Fm-3m platinum(100)/Pnma dicalcium silicate (100) contact by ML-r2SCAN+rVV10 with HSE06 band edges (remark: this method failed a lab check) -> hole Schottky barrier 2.8 eV
P63/mcm pentatitanium trisilicide (10-10)/P2/c scandium tantalate (010) contact by ML-r2SCAN+rVV10 with HSE06 band edges (remark: this method failed a lab check) -> hole Schottky barrier 4.9 eV
P4/mmm CoPt(100)/R-3m KSmS2(0001) contact, coincidence cell 4 by ML-r2SCAN+rVV10 with HSE06 band edges (remark: this method failed a lab check; 4f levels left out) -> hole Schottky barrier 0.6 eV
Fm-3m titanium nitride (100)/P42/n silver orthosilicate (101) contact by ML-r2SCAN+rVV10 with HSE06 band edges (remark: this method failed a lab check) -> hole Schottky barrier 1.3 eV